{"compound": "monoclinic Na7YbSn12O29", "space_group": "P21", "method": "ML-DFT-r2SCAN", "effective mass of holes [m0]": 18.6}
{"compound": "InSe(0001) (R3m)/SiO2(10-10) (P3221) interface", "method": "ML-r²SCAN+rVV10 with HSE06 band edges", "valence band step from SiO2 to InSe [eV]": 3.61}